In place of calculations or measurements, all entries below give a machine-learned model's estimate of what the named method would yield. Some random noise has been added.

When an added Ti atom on top of the layer as a nearest neighbour of one Sc atom adsorbed on the sheet in 1L WS2 is treated with ML-HSE06, the neutral complex binding energy is 2.04 eV.
Modelling Ag on Ge's site next to F on Ge's site in zinc-blende SiGe (F-43m, an ordered alloy) with ML-HSE06, one finds that the binding energy (positive if they attract) (between neutral defects) is 1.5 eV.
Within ML-r2SCAN, the interface segregation energy (lowest-energy interface site minus semiconductor bulk site) for an interface between Cu3Se2 (relaxed from COD 9009856) and Si(110) containing the As_Si substitutional defect (remark: an idealized interface) comes to -0.88 eV.
We report the ML-r2SCAN+rVV10 relaxed interfacial work of separation for the TiN(001)-on-SiC(110) (zinc blende structure) interface carrying a sheet density of 7.5e14 Ti atoms per cm² (remark: this method failed its lab check) as 2.90 J/m2.
System: Na2O(111) (antifluorite structure) coated with Cr(110), with N at a coverage of 1/3 ML at the boundary (remark: this method failed a lab check: a work of adhesion's change between two substrates); functional: ML-r2SCAN+rVV10; film-substrate work of separation (including relaxation, with the impurity remaining on the surface where it is more stable): 0.4 J/m2.
[ML-r2SCAN] The dopant segregation energy (best interface site relative to the semiconductor interior, negative if the interface is preferred) for one Mn atom in an interstitial position at the interface between Ir and Si(110) (remark: an idealized interface) is -2.4 eV.
In ML-HSE06, the binding energy (positive if they attract) (between neutral defects) associated with a vacancy of W next to Mo on W's site in 2H-WSe2 (P63/mmc) is 0.0 eV.
If ML-r2SCAN is used for RuAl(110)/YF3(111) (β-YF3 structure) with 3.4e14 H atoms per square centimetre between film and substrate (remark: not checked against measurements), the resulting relaxed adhesion energy (work per area to split the interface, minimized over which surface keeps the impurity) is about 0.50 J/m2.
